| formula | space group | system | functional | remark | (0/+1) thermodynamic transition level above the valence band edge [eV] |
|---|---|---|---|---|---|
| ordered In0.5Ga1.5S3 | #7 | antisite Ga on the S sublattice | ML-r2SCAN with HSE06 band edges | further charges may be stable | 2.00 |
| Li2TaNbO6 | R3 | W on Ta's site | ML-DD-RSH-CAM | further charges may be stable | 4.62 |
| NaSbF6 | R-3 | F vacancy | ML-DD-RSH-CAM | further charges may be stable | 8.33 |
| CaZn2Bi2 intermetallic | #164 | Y replacing Ca | ML-r2SCAN+rVV10 with HSE06 band edges | further charges may be stable | 0.22 |
| Ba3Sc4O9 (barium scandium oxide) | #166 | Zr replacing Sc | ML-HSE06 | further charges may be stable | 4.40 |
| ordered Ge0.5Si0.5As | #156 | Sb replacing Ge | ML-r2SCAN+rVV10 with HSE06 band edges | further charges may be stable | 0.50 |
| Cr2 Hf2 O3 S8 Sr4 | #55 | vacant S site | ML-r2SCAN with HSE06 band edges | further charges may be stable | 1.81 |
| Ca2 S4 Si1 | #62 | Lu replacing Ca | ML-HSE06 | further charges may be stable | 3.66 |
| La2Ag2O2TeSe | P4mm | Hf on La's site | ML-HSE06 | further charges may be stable | 1.93 |
| HfZr2Ni4Sb4 (hafnium zirconium nickel antimonide) | #121 | vacant Sb site | ML-r2SCAN with HSE06 band edges | further charges may be stable | 0.48 |
| As1 N1 O3 Sr2 | #62 | S replacing N | ML-r2SCAN with HSE06 band edges | further charges may be stable | 3.18 |
| orthorhombic ZnTa2O6 | - | F replacing O | ML-r2SCAN with HSE06 band edges | further charges may be stable | 4.40 |
| Pb5ZrTi4O15 (lead zirconium titanium oxide) | #35 | Lu replacing Pb | ML-r2SCAN with HSE06 band edges | further charges may be stable | 2.94 |
| CsHgBr3 | P63/mmc | interstitial Br | ML-r2SCAN+rVV10 with HSE06 band edges | further charges may be stable | 1.12 |
| Mg3Be12Al2N12 (magnesium beryllium aluminum nitride) | #162 | S replacing N | ML-r2SCAN with HSE06 band edges | further charges may be stable | 4.84 |
| Cu1 La1 O1 Se1 | #129 | vacant O site | ML-HSE06 | further charges may be stable | 1.94 |